These calculated values have been blurred a little, so none is exact.

System: a P–Zr defect pair (P_Si–Zr_Si) in low quartz (silicon dioxide); functional: approximate HSE06 hybrid DFT; association energy (neutral pair from neutral constituents, positive = bound): 1.19 eV.
For a N–vacancy defect pair (N_O–V_Sc) in C-type scandium(III) oxide, we find the approximate HSE06 hybrid DFT association energy (N_O^+ + V_Sc^0 -> (N_O-V_Sc)^+, positive = bound) to be about 4.47 eV.
The ε(0/2−) − Ev that approximate r2SCAN meta-GGA assigns to a Si–vacancy defect pair (Si_N–V_N) in β-trisilicon tetranitride is 2.84 eV.
Note that the approximate PBE0 ε(+/0) − Ev for an Al–vacancy defect pair (Al_Hf–V_O) in hafnium zirconate (HfZrO4) (Pc, long-range-ordered alloy) is 4.6 eV.
Estimated metastable ε(0/−) − Ev for a C–C defect pair (C_O–C_O) in monoclinic gallia (approximate r2SCAN meta-GGA): about 2.62 eV.
For a system consisting of a C–C defect pair (C_Ge–C_Ge) in diamond-cubic germanium (Fd-3m), the approximate HSE06 hybrid DFT ε(0/−) − Ev is 0.30 eV.
For S_P at the In0.5Al0.5P/In0.5Ga0.5P(001) interface (0.78 × 10¹⁴ atoms per square centimeter), the segregation energy from bulk In0.5Al0.5P expected from approximate r2SCAN meta-GGA is about -0.08 eV.
For the ε(0/−) − Ev of a Cl–Ti defect pair (Cl_C–Ti_Si) in 4H-carborundum, approximate r2SCAN meta-GGA yields about 2.70 eV.
The value we adopt for the approximate r2SCAN meta-GGA lowest energy found at a separation of 4.71 Å relative to the nearest-neighbor pair (charge state +4) of a vacancy of O next to a vacancy of O in rutile SnO2 (P42/mnm) (remark: v_O–v_O(+4) may not be converged) is about 0.2 eV.
